Rough figures, taken from calculations and perturbed at random.

Density functional theory with approximate r2SCAN puts the metastable transition level above valence band (+5/+4) for a pair made of a Ti dopant on a Hf site and a C dopant on an O site in monoclinic hafnium oxide (No. 14) at about 0.81 eV.
Property: metastable transition level above valence band (+2/+1); system: a pair made of a N vacancy and an O dopant on a N site in beta-silicon nitride; approximate r2SCAN value: about 1.32 eV.
The approximate r2SCAN prediction for the metastable transition level above valence band (-1/-2) of Sn on Hf's site next to interstitial N in monoclinic HfO2 (P21/c) is 3.70 eV.
Evaluating the metastable transition level above valence band (0/-1) for a H interstitial in sphalerite-type cadmium telluride with approximate HSE06 gives about 1.36 eV.
In approximate HSE06, the metastable transition level above valence band (+3/+2) associated with a pair made of a N dopant on an O site and a Ge dopant on a Zr site in monoclinic zirconia is 2.78 eV.
Here the metastable transition level above valence band (+4/+3) for N on O's site next to Zr on In's site in bixbyite In2O3 (Ia-3) (remark: N_O–Zr_In(+3) has rearranged away from the named sites) is given by approximate r2SCAN as about -0.27 eV.
The entry for a pair made of an O vacancy and a B dopant on a Be site in wurtzite beryllium oxide (remark: B_Be–v_O can rearrange into a lower defect) records the approximate HSE06 metastable transition level above valence band (-1/-2) as about 7.65 eV.
Checked the approximate r2SCAN metastable transition level above valence band (+2/+1) for a pair made of a H interstitial and an As vacancy in cubic aluminum arsenide and got about 1.44 eV.
Approximate r2SCAN predicts the metastable transition level above valence band (-2/-3) for a pair made of a H interstitial and a F dopant on an O site in tetragonal hafnium silicate (No. 141) (remark: the host may rearrange around F_O–H_i(-2)) to be 5.95 eV.
We report the approximate HSE06 metastable transition level above valence band (-3/-4) for Si on Hf's site next to Si on Hf's site in monoclinic HfO2 (P21/c) (remark: some electrons of Si_Hf–Si_Hf(-4) may be the host's own; Si_Hf–Si_Hf(-4) may not be converged) as 5.6 eV.
Property: metastable transition level above valence band (+1/0); system: a pair made of a Sn dopant on an In site and a C dopant on an O site in c-indium oxide; approximate PBE0 value: 2.57 eV.
For a pair made of a Ge dopant on a La site and a F dopant on an O site in hexagonal lanthanum oxide (No. 164), the metastable transition level above valence band (-3/-4) at the approximate r2SCAN level of theory is 3.35 eV.
Within approximate r2SCAN, the metastable transition level above valence band (+2/+1) for a pair made of a N interstitial and Si on the C site in 4H-silicon carbide (remark: Si_C–N_i can rearrange into a lower defect) comes to about 0.98 eV.
The metastable transition level above valence band (+5/+4) for a pair made of a N dopant on an O site and a Ge dopant on a La site in hexagonal lanthanum oxide (remark: Ge_La–N_O(+5) may not be converged), according to approximate PBE0, is about 2.24 eV.
Approximate r2SCAN predicts the metastable transition level above valence band (-2/-3) for a pair made of the O self-interstitial and a H interstitial in monoclinic ordered Hf<sub>0.5</sub>Zr<sub>0.5</sub>O<sub>2</sub> (No. 7, ordered alloy phase) to be about 1.3 eV.
Note that the approximate r2SCAN metastable transition level above valence band (+1/0) for a pair made of a H interstitial and a Ti vacancy in tetragonal strontium titanate (No. 140) (remark: sensitive to the host's soft mode; the perfect host can distort, which the reference lacks; the host may rearrange around v_Ti–H_i(+1); the host may rearrange around v_Ti–H_i(0)) is about 0.79 eV.
We consider a pair made of the O self-interstitial and a Sn dopant on a Hf site in monoclinic hafnium oxide (remark: the host may rearrange around Sn_Hf–O_i(-4)), for which the approximate HSE06 metastable transition level above valence band (-3/-4) is 4.2 eV.
This section concerns Lu on Hf's site next to S on O's site in monoclinic HfO2 (P21/c) (remark: Lu_Hf–S_O(+7) may not be converged; a level of Lu_Hf–S_O may be missing), whose metastable transition level above valence band (+7/+6) in approximate r2SCAN is 0.3 eV.
